{"formula": "ordered GeSe0.5S0.5", "sg": "No. 26", "case": "vanadium substituting for Ge", "xc": "ML-HSE06", "remark": "further charges may be stable", "transition level ε(0/+) measured from the VBM [eV]": 0.11}
{"formula": "Al2Si2O7", "sg": "No. 14", "case": "O self-interstitial (O_i)", "xc": "ML-DD-RSH-CAM", "remark": "further charges may be stable", "transition level ε(0/+) measured from the VBM [eV]": 3.00}
{"formula": "MgTa6O16", "sg": "No. 25", "case": "Cl substituting for O (ClO)", "xc": "ML-HSE06", "remark": "further charges may be stable", "transition level ε(0/+) measured from the VBM [eV]": 3.96}
{"formula": "Te5O4F22", "sg": "No. 148", "case": "O monovacancy (VO)", "xc": "ML-DD-RSH-CAM", "remark": "further charges may be stable", "transition level ε(0/+) measured from the VBM [eV]": 4.32}
{"formula": "Cd3ZnTe4", "sg": "P-43m", "case": "Eu on Zn's site", "xc": "ML-HSE06", "remark": "further charges may be stable", "transition level ε(0/+) measured from the VBM [eV]": 0.20}
{"formula": "ordered Ga0.5Al0.5P", "sg": "No. 33", "case": "P antisite on the Al site (PAl)", "xc": "ML-r²SCAN with HSE06 band edges", "remark": "further charges may be stable", "transition level ε(0/+) measured from the VBM [eV]": 1.39}
{"formula": "silicon triboride", "sg": "No. 74", "case": "As substituting for Si (AsSi)", "xc": "ML-r²SCAN with HSE06 band edges", "remark": "further charges may be stable", "transition level ε(0/+) measured from the VBM [eV]": 1.87}
{"formula": "scandium(III) selenide", "sg": "No. 70", "case": "Li in an interstitial position (Li_i)", "xc": "ML-HSE06", "remark": "further charges may be stable", "transition level ε(0/+) measured from the VBM [eV]": 1.47}
{"formula": "Lu2O2(O2)", "sg": "No. 12", "case": "N substituting for O (NO)", "xc": "ML-HSE06", "remark": "further charges may be stable", "transition level ε(0/+) measured from the VBM [eV]": 2.02}
{"formula": "ordered Zn0.75Mg0.25Te", "sg": "No. 121", "case": "Te self-interstitial (Te_i)", "xc": "ML-r²SCAN+rVV10 with HSE06 band edges", "remark": "further charges may be stable", "transition level ε(0/+) measured from the VBM [eV]": 0.37}
{"formula": "calcium magnesium metasilicate", "sg": "No. 35", "case": "Fe substituting for Ca (FeCa)", "xc": "ML-HSE06", "remark": "further charges may be stable", "transition level ε(0/+) measured from the VBM [eV]": 2.38}
{"formula": "ordoñezite (zinc antimonate)", "case": "W substituting for Sb (WSb)", "xc": "ML-HSE06", "remark": "further charges may be stable", "transition level ε(0/+) measured from the VBM [eV]": 2.62}
{"formula": "ordered Cd0.5Zn0.5Te0.75Se0.25", "sg": "No. 5", "case": "F substituting for Te (FTe)", "xc": "ML-r²SCAN+rVV10 with HSE06 band edges", "remark": "further charges may be stable", "transition level ε(0/+) measured from the VBM [eV]": 1.43}
{"formula": "Sr2GaGeP", "sg": "No. 11", "case": "Ge antisite on the P site (GeP)", "xc": "ML-r²SCAN+rVV10 with HSE06 band edges", "remark": "further charges may be stable", "transition level ε(0/+) measured from the VBM [eV]": 0.11}
{"formula": "In3AlSb4", "sg": "P-43m", "case": "interstitial In", "xc": "ML-r²SCAN+rVV10 with HSE06 band edges", "remark": "further charges may be stable", "transition level ε(0/+) measured from the VBM [eV]": 0.85}
{"formula": "Y2TeO6", "sg": "No. 19", "case": "Te antisite on the Y site (TeY)", "xc": "ML-r²SCAN with HSE06 band edges", "remark": "further charges may be stable", "transition level ε(0/+) measured from the VBM [eV]": 3.76}
{"formula": "In2MgPtO6", "sg": "No. 14", "case": "O monovacancy (VO)", "xc": "ML-DD-RSH-CAM", "remark": "further charges may be stable", "transition level ε(0/+) measured from the VBM [eV]": 1.97}
{"formula": "In6WO12", "sg": "R-3", "case": "N on O's site", "xc": "ML-r²SCAN with HSE06 band edges", "remark": "further charges may be stable", "transition level ε(0/+) measured from the VBM [eV]": 1.45}
{"formula": "magnesium gallate", "sg": "No. 74", "case": "I substituting for O (IO)", "xc": "ML-HSE06", "remark": "further charges may be stable", "transition level ε(0/+) measured from the VBM [eV]": 4.40}
{"formula": "Na2Y2LuInTe6Se", "sg": "P-31c", "case": "Mn on In's site", "xc": "ML-r²SCAN+rVV10 with HSE06 band edges", "remark": "further charges may be stable", "transition level ε(0/+) measured from the VBM [eV]": 0.17}
{"formula": "Y3SbS3", "sg": "No. 12", "case": "Sn substituting for Sb (SnSb)", "xc": "ML-DD-RSH-CAM", "remark": "further charges may be stable", "transition level ε(0/+) measured from the VBM [eV]": 0.02}
{"formula": "Na3BeZn2P3", "sg": "No. 63", "case": "Na monovacancy (VNa)", "xc": "ML-HSE06", "remark": "further charges may be stable", "transition level ε(0/+) measured from the VBM [eV]": 0.01}
{"formula": "Al4Si3O12", "sg": "I222", "case": "Al vacancy", "xc": "ML-HSE06", "remark": "further charges may be stable", "transition level ε(0/+) measured from the VBM [eV]": 0.89}
{"formula": "BaAl2O(BO3)2", "sg": "No. 155", "case": "F substituting for O (FO)", "xc": "ML-r²SCAN with HSE06 band edges", "remark": "further charges may be stable", "transition level ε(0/+) measured from the VBM [eV]": 4.95}